Estimates from a network trained on simulations for materials that may not exist (not calculations)

amorphous Si77Zn12Mo11 oxide | ML-r2SCAN with HSE06's shift (remark: a learned potential made the glass; this method failed a lab check) | estimated Tauc gap: 4.60 eV
VPd₂Cu [No. 139] | ML-r²SCAN | plasma frequency: 2.89 eV
Ca₂Zn₉Au [No. 71] | ML-r²SCAN | resistivity at 300 K: 20.7 μΩ cm
tetragonal SnO₂(110) deposited on orthorhombic RbO(011) | ML-r2SCAN+rVV10 with HSE06 band edges | valence offset (film less substrate): -2.67 eV
AlAs0.3125Sb0.6875/In0.25Ga0.75As0.3125Sb0.6875 on GaSb(001) | ML-HSE06+SOC (remark: this method failed a lab check) | electron barrier from the first layer into the second: -0.64 eV
SrEu₇Y₂Al₁₄Ir₁₆ [No. 166] | ML-r²SCAN | shear modulus: 57 GPa
InSn₆Se₈ [No. 148] | ML-r2SCAN+rVV10 | shear modulus: 10.1 GPa
amorphous 35.4ZnO·34.3WO₃·14.3In₂O₃·16SnO₂ | ML-r2SCAN+rVV10 (remark: a learned potential made the glass) | formation energy: -1.93 eV/atom
V₃Ga₂CuSeO₁₁ [No. 63] | ML-r²SCAN | electron effective mass: 8.7 m_e
PdAuAl4 [P4/mmm], (110) surface | ML-RPBE | adsorption energy of N by RPBE: -0.31 eV
Al₀.₅Ga₀.₅As₀.₃₁₂₅Sb₀.₆₈₇₅/MgS heterojunction, strained to InP (110) | ML-HSE06+SOC (remark: this method failed a lab check) | hole barrier from the first layer into the second: 2.54 eV
Ta₂Ir₃Rh₃ [No. 47] | ML-r²SCAN | bulk modulus: 319 GPa
amorphous Ge₁₀P₁₅Te₄₇Se₂₈ | ML-r2SCAN+rVV10 (remark: a learned potential made the glass) | Young's modulus: 17.7 GPa
amorphous Ti41Sr26Ta22Se11 oxide | an ML model of a learned potential | density: 5.14 g/cm³
Be₄SiN₄ [No. 160], temperature: 300 | ML-r²SCAN | mean lattice thermal conductivity with one isotope of each element at 300 K by the Boltzmann equation in r2SCAN: 58 W/(m K)
ThFe₂GeC [No. 194] | ML-r²SCAN | bulk modulus: 136 GPa
PtCoO₂–Si(111) interface | ML-r2SCAN with HSE06 band edges (remark: this method failed a lab check) | electron barrier: 0.24 eV
BaGa2Se4 [Cm], Ga on Se's site, in the growth that favours it most | ML-r2SCAN+rVV10 with HSE06 band edges (remark: further charges may be stable) | formation energy with Fermi level in mid gap: 2.34 eV
rhombohedral Sr₂NI(101̄4) deposited on cubic PbSe(110) | ML-r2SCAN+rVV10 with HSE06 band edges | valence offset (film less substrate): -0.51 eV
PbSnTe₂(0001) [No. 166], from the bulk band edges | ML-HSE | ionization potential: 4.05 eV
Ir₃Te₂ [No. 63] | ML-r²SCAN | plasma frequency: 3.62 eV
amorphous Ga₁₂As₁₉Te₃₃S₃₆ | ML-r2SCAN+D3 (remark: a learned potential made the glass) | formation energy: -0.18 eV/atom
CrMn₂CoN [No. 115] | ML-r²SCAN | estimated band gap: 0.00 eV
AgIn₅Hf₂(BO₃)₈ [No. 148] | ML-r²SCAN | electronic permittivity by r2SCAN: 3.47